# Output of a DFT surrogate for real and hypothetical materials (not calculations)

tetragonal BaBi₂SbSc₂Sn₂ [No. 123] by ML-r2SCAN+rVV10 => predicted band gap 0.0 eV
cubic O₁₂SeTl₇ [No. 216] by ML-r2SCAN => predicted band gap 0.0 eV
monoclinic Al₂Mg₃O₁₈Te₆ [No. 14] by ML-r2SCAN => electron effective mass 2.3 electron masses
cubic PdTa₃ [No. 223], (2 2 1) surface by ML-r2SCAN => work function 4.0 eV
rhombohedral KO₆ScTi₂ [No. 148] by ML-PBE0 => electronic permittivity 3.5
Cd₀.₈₁₂₅Zn₀.₁₈₇₅Se/CdSe₀.₇₅S₀.₂₅ interface, (110) orientation, at the in-plane lattice constant of In₀.₂₅Ga₀.₇₅As by ML-HSE06 + SOC (remark: this method failed a lab check) => electron barrier from the first layer into the second -0.1 eV
orthorhombic Ac₂BaGeSe₂ [No. 59], (0 1 1) surface by ML-r2SCAN+rVV10 => surface energy 0.7 J/m²
La in the Ti matrix (T = 650 K) by ML-r2SCAN => free energy of segregation to grain boundaries -0.4 eV